compound & space group & case & method & remark & acceptor ionization energy (0/-) [eV] \\
\hline
cesium telluride (Cs2Te3) & Cmc21 & nitrogen-for-tellurium substitution & ML-r²SCAN+rVV10 with HSE06 band edges & further charges may be stable & 1.13 \\
Mg2P2Se6 & R-3 & fluorine-for-selenium substitution & ML-HSE06 & further charges may be stable & 0.87 \\
tantalum palladium selenide (Ta2Pd3Se8) & Pbam & bromine-for-selenium substitution & ML-r²SCAN with HSE06 band edges & further charges may be stable & 1.18 \\
SiSeS & P21/c & fluorine-for-sulfur substitution & ML-HSE06 & further charges may be stable & 2.27 \\
SmY3Cr3WN12 & P4mm & carbon-for-nitrogen substitution & ML-HSE06 & further charges may be stable; 4f levels left out & 0.70 \\
Gd3AsO7 & Pnma & carbon-for-arsenic substitution & ML-DD-RSH-CAM & further charges may be stable & 2.24 \\
C19H14N4OS & P-1 & Fe on H's site & ML-r²SCAN with HSE06 band edges & further charges may be stable & 2.64 \\
strontium zinc nitride (SrZn2N2) & P-3m1 & interstitial nitrogen & ML-r²SCAN with HSE06 band edges & further charges may be stable & 1.25 \\
BiSb3O9 & P21/m & tin-for-bismuth substitution & ML-r²SCAN with HSE06 band edges & further charges may be stable & 2.27 \\
Ba2LuO5 & C2 & interstitial H & ML-DD-RSH-CAM & further charges may be stable & 2.62 \\
C16H12Tl2O6 & P21/c & Cl on O's site & ML-r²SCAN+rVV10 with HSE06 band edges & further charges may be stable & 3.66 \\
silver copper oxide (AgCuO) & Pnma & copper vacancy defect & ML-HSE06 & further charges may be stable & 0.12 \\
ordered Ga0.2In0.8P & Pc & oxygen-for-phosphorus substitution & ML-HSE06 & further charges may be stable & 1.37 \\
ullmannite-type BiIrSe & - & nitrogen-for-selenium substitution & ML-HSE06 & further charges may be stable & 0.71 \\
BaLa2PtO5 & P4/mbm & N on O's site & ML-DD-RSH-CAM & further charges may be stable & 2.13 \\
AgAlTeS & Cc & sulfur vacancy defect & ML-HSE06 & further charges may be stable & 1.91 \\
SrS3 & P-421m & Br on S's site & ML-r²SCAN with HSE06 band edges & further charges may be stable & 1.37 \\
Mg3Sr4Te7 & Immm & Li on Mg's site & ML-DD-RSH-CAM & further charges may be stable & 0.20 \\
C14H14CuN4O6 & P-1 & oxygen vacancy defect & ML-DD-RSH-CAM & further charges may be stable & 4.73 \\
AgBO2 & C2/c & Sb on O's site & ML-HSE06 & further charges may be stable & 1.78 \\
spinel ZnAl2S4 & - & nitrogen-for-sulfur substitution & ML-r²SCAN with HSE06 band edges & further charges may be stable & 0.52 \\
tin fluoride (SnF4) & Fdd2 & fluorine vacancy defect & ML-r²SCAN with HSE06 band edges & further charges may be stable & 4.62 \\
Ga3InN4 & Cm & N on Ga's site & ML-r²SCAN with HSE06 band edges & further charges may be stable & 1.91 \\
sodium samarium selenide (NaSmSe2) & R-3m & oxygen-for-selenium substitution & ML-r²SCAN+rVV10 with HSE06 band edges & further charges may be stable; 4f levels left out & 2.89 \\
iron silicide (FeSi2) & Cmce & zinc-for-silicon substitution & ML-r²SCAN with HSE06 band edges & further charges may be stable & 0.24 \\
strontium copper oxide (SrCu2O2) & I41/amd & hydrogen in an interstitial position & ML-DD-RSH-CAM & further charges may be stable & 2.91 \\
zinc chromium selenide (ZnCr2Se4) & Fd-3m & selenium vacancy defect & ML-DD-RSH-CAM & further charges may be stable & 1.42 \\
Ag2NbS2(AsS4) & P-1 & interstitial S & ML-r²SCAN with HSE06 band edges & further charges may be stable & 1.32 \\
ordered Mg0.2Zn0.8Te & I-4m2 & zinc antisite on the tellurium site & ML-r²SCAN+rVV10 with HSE06 band edges & further charges may be stable & 1.56 \\
calcium platinum oxide (CaPt2O4) & Pbcm & oxygen vacancy defect & ML-DD-RSH-CAM & further charges may be stable & 0.77 \\
Cd2GeSiP4 & I-4 & P vacancy & ML-DD-RSH-CAM & further charges may be stable & 1.00 \\
MgCO3 & R-3c & lithium-for-magnesium substitution & ML-r²SCAN with HSE06 band edges & further charges may be stable & 1.88 \\